Values estimated by a neural network (not simulated directly):

Calculations on KIrN₄ [I4₁/a] with ML-r²SCAN yield a predicted band gap of 1.0 eV.
With ML-r²SCAN, we obtain for Y3Nb3Ag3Ge8 [I-42m] a bulk modulus of 111 GPa.
With ML-r²SCAN, we obtain for MoIr₃/AlP(001) an interface energy of 1.1 J/m².
With ML-r2SCAN+rVV10 with HSE06 band edges, we obtain for the Ag(111)–MgF₂(100) interface an electron barrier of 2.4 eV.